Estimates for ideal, clean interfaces

P42/mnm ZnF2(100) on P42/mnm MgSb2O6(100) by ML-r2SCAN+rVV10 → work of separation 2.33 J m⁻²
K(110) on SnO2(100) (rutile structure) by ML-r2SCAN+rVV10 (remark: this method failed a lab check: a work of adhesion's change between two substrates) → work of separation 1.44 J m⁻²
Fd-3m germanium(111) with a Fd-3m LaRh₂(111) overlayer by ML-r2SCAN+rVV10 (remark: this method failed a lab check: work of separation) → work of separation 2.41 J m⁻²
C2/m Ta2Te3(20-1) on P42/nmc HfO2(100) by ML-r2SCAN+rVV10 (remark: this method failed a lab check: work of separation) → work of separation 0.4 J m⁻²
P4/nmm lanthanum copper oxyselenide (101) with a Pna2₁ zinc silicon nitride (100) overlayer by ML-r2SCAN+rVV10 → work of separation 1.53 J m⁻²
I4/mcm dinickel boride (101) with an I4/mcm Ta₂Ni(101) overlayer by ML-r2SCAN+rVV10 → work of separation 5.13 J m⁻²
P4₂/mnm tin dioxide (110) with a P4₁2₁2 silica(100) overlayer by ML-r2SCAN+rVV10 → work of separation 2.94 J m⁻²
P6₃mc molybdenum mononitride (10-11) with a P2₁/m hafnium tritelluride (001) overlayer by ML-r2SCAN+rVV10 → work of separation 1.89 J m⁻²
Immm K₂PtS₂(011) with a Pnnm iron diarsenide (001) overlayer by ML-r2SCAN+rVV10 → work of separation 0.69 J m⁻²
Pbam Bi2Al4O9(100) on Pm-3m KZnF3(110) by ML-r2SCAN+rVV10 → work of separation 0.66 J m⁻²
Cmcm CaAg(010) with a Cmcm tantalum monoboride (001) overlayer by ML-r2SCAN+rVV10 → work of separation 1.99 J m⁻²
I4/mmm strontium peroxide (001) with a P-3m1 GST(0001) overlayer by ML-r2SCAN+rVV10 → work of separation 0.28 J m⁻²
Pm-3m CoGa(110) with a P-31m ditantalum nitride (10-10) overlayer by ML-r2SCAN+rVV10 → work of separation 3.43 J m⁻²
nickel monoaluminide (110)–A-type sesquioxide-structured lanthanum oxide (0001) interface by ML-r2SCAN+rVV10 (remark: this method failed a lab check: a work of adhesion's change between two substrates) → work of separation 1.07 J m⁻²
P63/mmc BaNiO3(10-10) on Fm-3m Rb2Se(111) by ML-r2SCAN+rVV10 → work of separation 0.7 J m⁻²
Cu(001) on NaTaO3(120) (orthorhombic perovskite structure) by ML-r2SCAN+rVV10 (remark: this method failed a lab check: a work of adhesion's change between two substrates) → work of separation 0.61 J m⁻²
P2/c scandium niobate (010) with a P6₄22 tantalum disilicide (10-11) overlayer by ML-r2SCAN+rVV10 (remark: this method failed a lab check: work of separation) → work of separation 1.2 J m⁻²
P-6m2 LiPd(10-10) with an I4/mcm dicobalt boride (211) overlayer by ML-r2SCAN+rVV10 → work of separation 3.53 J m⁻²
F-43m GaAs(110) on Cc Cu2SnS3(010) by ML-r2SCAN+rVV10 → work of separation 1.5 J m⁻²
Pm-3m TiRe(100) with a Pbam Ru₅Si₃(100) overlayer by ML-r2SCAN+rVV10 → work of separation 5.81 J m⁻²
Pnma Sb2S3(100) on I-42d CdSnP2(100) by ML-r2SCAN+rVV10 → work of separation 0.5 J m⁻²
P-4m2 Si₃Ge(112) [diamond structure (110)] with a Fd-3m LuIr₂(100) overlayer by ML-r2SCAN+rVV10 (remark: this method failed a lab check: work of separation) → work of separation 3.59 J m⁻²
P4/nmm ZrSiS(001) on Fm-3m Na2Te(111) by ML-r2SCAN+rVV10 (remark: this method failed a lab check: work of separation) → work of separation 0.27 J m⁻²
P-6m2 NbN(10-11) on I4/mmm Pt2Si(100) by ML-r2SCAN+rVV10 → work of separation 3.47 J m⁻²